# ML estimates

ML-r2SCAN+rVV10 gives Pt3Sn(111) on CaMoO4(112) (scheelite structure) (remark: this method failed a lab check) a work of separation of 0.62 J/m².

ML-DFT-r2SCAN predicts that amorphous Ta$_{73}$Zn$_{27}$ (remark: a learned potential made the glass; the modulus is about 15% above a fully relaxed glass's) has a Young's modulus of 136 GPa.

ML-r2SCAN with hybrid band edges predicts that an amorphous Tm$_{0.9}$Nb$_{0.1}$O$_{1.6}$/monolayer MoS$_{2}$ stack (remark: a learned potential made the glass; this method failed a lab check; 4f levels left out) has an electron barrier of 3.05 eV.

ML-DFT-r2SCAN predicts that the Eu$_{2}$SiO$_{4}$(21$\bar{3}$1) surface (R$\bar{3}$) has an ionization energy of 1.89 eV.